Estimates for ideal, clean interfaces

Within ML-r2SCAN+rVV10, Fm-3m LuS(100) on P63/mmc Ta3AlC2(0001) is found to have a work of separation of 2.39 J/m2. Within ML-r2SCAN+rVV10, RuS<sub>2</sub>(100) [Pa-3] on Cu<sub>2</sub>ZnSnS<sub>4</sub>(001) [I-4] is found to have a work of separation of 0.99 J/m2. Within ML-r2SCAN+rVV10, Pnma Ni2Si(101) on R-3m KLaS2(0001) (remark: this method failed a lab check: work of separation) is found to have a work of separation of 0.46 J/m2. FeAl<sub>3</sub>Si<sub>2</sub>(001) [Pbcn] on LiI(100) [Fm-3m] was studied in ML-r2SCAN+rVV10 (remark: this method failed a lab check: work of separation), where its work of separation equals 0.38 J/m2.